{"compound": "Ca2Cu3GeAu6O16 (111)", "space_group": "P4/nmm", "method": "ML-r2SCAN+U", "surface formation energy [J/m^2]": 0.9}
{"compound": "Pa4MnO10", "space_group": "I4/m", "method": "ML-r2SCAN+U", "bulk modulus B [GPa]": 198}
{"compound": "KTl2PaS4", "space_group": "P2/m", "method": "ML-HSE06", "estimated band gap Eg [eV]": 1.8}
{"compound": "MgNi2BaAs", "space_group": "I4/mmm", "method": "ML-r2SCAN", "electron-phonon resistivity at 300 K [μΩ cm]": 36}
{"compound": "Al2CoRu2B2 (130)", "space_group": "Cmmm", "method": "ML-r2SCAN", "work function φ [eV]": 4.8}
{"compound": "AlNiFeHf", "space_group": "F-43m", "system": "neutral Fe vacancy defect, in the iron-rich limit", "method": "ML-r2SCAN", "defect formation enthalpy ΔHf [eV]": 0.6}
{"compound": "cobalt-tungsten-boron metallic glass (71 at.% Co, 14 at.% W and 15 at.% B)", "method": "ML-r2SCAN", "remark": "a learned potential made the glass; the modulus is about 15% above a fully relaxed glass's", "modulus of elasticity in tension [GPa]": 188}
{"compound": "CdP2", "space_group": "P4_32_12", "system": "Mg interstitial defect", "method": "an ML model of the study of a defect (r2SCAN, against HSE06's band edges)", "remark": "further charges may be stable", "defect formation enthalpy at mid-gap EF under the growth conditions most favourable to the defect [eV]": 2.2}
{"compound": "Rb3P5O14", "space_group": "P31m", "system": "(10-10) surface", "method": "ML-r2SCAN", "surface formation energy [J/m^2]": 0.4}
{"compound": "LaRh3/ZnS(001)", "method": "ML-r2SCAN", "γ_int [J/m^2]": -0.8}
{"compound": "monolayer GaTe on Ti2CCl2", "method": "ML-r2SCAN+rVV10", "unrelaxed work of adhesion [J/m^2]": 0.2}
{"compound": "InNa2AsSe4", "space_group": "I-4", "system": "Pt-on-Se substitution", "method": "ML-DD-RSH-CAM", "remark": "further charges may be stable", "charge-state transition level (0/-) referenced to the VBM [eV]": 1.8}
{"compound": "amorphous Zr92Ba8 oxynitride with 45% N", "method": "ML-r2SCAN with HSE06's shift", "remark": "a learned potential made the glass; this method failed a lab check", "estimated Tauc optical gap [eV]": 3.1}
{"compound": "Sc4Hf3O4", "space_group": "P2/m", "method": "ML-HSE06", "estimated band gap Eg [eV]": 0.0}
{"compound": "InCuSeS", "space_group": "Pmm2", "system": "T/K = 300", "method": "ML-r2SCAN", "monoisotopic lattice thermal conductivity [W/mK]": 8}
{"compound": "Pm-3m BaZrO3(110) on I4/mmm K2HgO2(001)", "method": "ML-r2SCAN+rVV10", "remark": "this method failed a lab check", "ideal work of separation (W_sep) [J/m^2]": 0.4}
{"compound": "AlSrSiN3", "space_group": "Cc", "method": "ML-r2SCAN+rVV10", "G-modulus [GPa]": 103}
{"compound": "RbSmSe2(10-11)/Na2Te(110) heterointerface", "method": "ML-r2SCAN+rVV10 with HSE06 band edges", "remark": "4f levels left out", "Ev(RbSmSe2) - Ev(Na2Te) [eV]": -0.1}
{"compound": "RhCuTe4 (111)", "space_group": "P2/m", "method": "ML-PBEsol", "work function φ [eV]": 4.9}
{"compound": "amorphous Sb56Sn28Ga9Si7 oxide", "method": "ML-r2SCAN+rVV10", "remark": "a learned potential made the glass", "modulus of elasticity in tension [GPa]": 94}
{"compound": "In0.1875Al0.4375Ga0.375As–ZnSe heterointerface, pseudomorphic on AlAs(001)", "method": "ML-HSE06 + SOC", "remark": "this method failed a lab check", "Ec(ZnSe) - Ec(In0.1875Al0.4375Ga0.375As) [eV]": -0.1}
{"compound": "VIr3Mn", "space_group": "P-1", "method": "ML-r2SCAN", "formation energy per atom [eV atom⁻¹]": -0.4}
{"compound": "ScAl3(100)/KF(100) contact", "method": "ML-r2SCAN+rVV10 with HSE06 band edges", "remark": "this method failed a lab check", "n-SBH [eV]": 1.1}
{"compound": "a-Al37.1Hf7.1O27.9N27.9", "method": "ML-r2SCAN+rVV10", "remark": "a learned potential made the glass", "volumetric mass density [g/cm³]": 4.5}